Ag3InCr8S16 [P2/m]
functional: ML-DFT-r2SCAN
volume magnetization μ0M: 0.462 T

RbBaTaS4 [Pnma]
functional: ML-r²SCAN+rVV10
phonon free energy Fph(298 K): -36 meV per atom

Os4Te3Se5 [P1]
functional: ML-r²SCAN+rVV10
ρ: 10.9 g/cc

FrKGd2O4 [Cmcm]
functional: ML-r²SCAN shifted to the HSE06 gap
long-wavelength refractive index: 1.91